Approximate values: calculated results with some random noise added.

With approximate DFT-r2SCAN, the upper limit of the migration energy for three-dimensional diffusion for Fe migration by the interstitial mechanism in YF3 (Pnma, orthorhombic, charge +3, unpaired electrons: 5) is 2.76 eV.
When titanium hopping between interstitial positions in rutile SnO$_{2}$ (3+ charge state, unpaired electrons: 1) (remark: At the lowest form or the saddle a carrier is only weakly bound, and spreads over much of the supercell) is treated with approximate DFT-r2SCAN, the upper limit of the migration energy for three-dimensional diffusion is 1.41 eV.
For cobalt hopping between interstitial positions in zircon-type HfSiO$_{4}$ (neutral charge state, unpaired electrons: 1), the upper limit of the migration energy for three-dimensional diffusion at the approximate DFT-r2SCAN level of theory is about 2.5 eV.
The approximate DFT-r2SCAN functional places the upper limit of the migration energy for three-dimensional diffusion for Sn migration by the vacancy mechanism in TaN (P-6m2, WC-type, on Ta's site, paired with a vacancy of Ta) at about 4.67 eV.
We consider Zr migration by the interstitial mechanism in ZnO (P63mc, wurtzite, charge +4) (remark: In r2SCAN another form that isn't compact lies up to 0.4 eV below the one that the barrier counts from), for which the approximate DFT-r2SCAN upper limit of the migration energy for three-dimensional diffusion is about 1.52 eV.
The upper limit of the migration energy for three-dimensional diffusion obtained with approximate DFT-r2SCAN for migration of the Zr$_{\mathrm{Ni}}$–Vac$_{\mathrm{Ni}}$ pair in orthorhombic NiSi is 3.1 eV.
With the approximate DFT-r2SCAN functional, the upper limit of the migration energy for three-dimensional diffusion for nitrogen hopping between interstitial positions in β-Ga$_{2}$O$_{3}$ (3+ charge state) works out to about 2.1 eV.
We report the approximate DFT-r2SCAN upper limit of the migration energy for three-dimensional diffusion for vanadium hopping between interstitial positions in rutile TiO$_{2}$ (5+ charge state) (remark: In r2SCAN a form with the displaced host atom further from the guest, or the host further rearranged, lies up to 0.3 eV below the lowest compact form) as 1.72 eV.
In the case of carbon hopping between interstitial positions in wurtzite ZnO (4+ charge state), the upper limit of the migration energy for three-dimensional diffusion from approximate DFT-r2SCAN is about 1.68 eV.
The value we adopt for the approximate DFT-r2SCAN upper limit of the migration energy for three-dimensional diffusion of P migration by the interstitial mechanism in HfO2 (P21/c, monoclinic, charge +5) is 3.23 eV.
Checked the approximate DFT-r2SCAN upper limit of the migration energy for three-dimensional diffusion for sulfur hopping between interstitial positions in rhombohedral YOF (2- charge state) (remark: In r2SCAN a form with the displaced host atom further from the guest, or the host further rearranged, lies up to 0.2 eV below the lowest compact form) and got 2.45 eV.
The approximate DFT-r2SCAN prediction for the upper-bound migration barrier for 2D percolation within the (2 0 1) plane of migration of the F$_{\mathrm{O}}$–Vac$_{\mathrm{O}}$ pair in θ-Al$_{2}$O$_{3}$ (1+ charge state) (remark: At the highest saddle the closed shell isn't the lowest electronic state) is 5.0 eV.
Going by approximate DFT-r2SCAN, the upper-bound migration barrier for 2D percolation within the (2 0 -1) plane for nickel hopping between interstitial positions in θ-Al$_{2}$O$_{3}$ (2+ charge state, unpaired electrons: 2) should be 1.10 eV.
Approximate DFT-r2SCAN puts the upper limit of the migration energy for three-dimensional diffusion for zirconium hopping between interstitial positions in ordered crystalline InGaZnO$_{4}$ (4+ charge state) (remark: In r2SCAN a form with the displaced host atom further from the guest, or the host further rearranged, lies up to 0.9 eV below the lowest compact form) at 1.82 eV.
The upper limit of the migration energy for three-dimensional diffusion that approximate DFT-r2SCAN assigns to Pd migration by the vacancy mechanism in TaN (P-6m2, WC-type, on Ta's site, paired with a vacancy of Ta) is 4.01 eV.
We consider migration of the Ta$_{\mathrm{Zr}}$–Vac$_{\mathrm{Zr}}$ pair in monoclinic ZrO$_{2}$ (3- charge state), for which the approximate DFT-r2SCAN upper limit of the migration energy for three-dimensional diffusion is about 4.70 eV.
For indium hopping between interstitial positions in monoclinic ZrO$_{2}$ (1+ charge state), the approximate DFT-r2SCAN upper limit of the migration energy for three-dimensional diffusion is about 1.9 eV.
For reference, the approximate DFT-r2SCAN upper limit of the migration energy for three-dimensional diffusion for migration of the C$_{\mathrm{O}}$–Vac$_{\mathrm{O}}$ pair in wurtzite BeO (2- charge state) (remark: At the highest saddle the closed shell isn't the lowest electronic state) is about 5.92 eV.
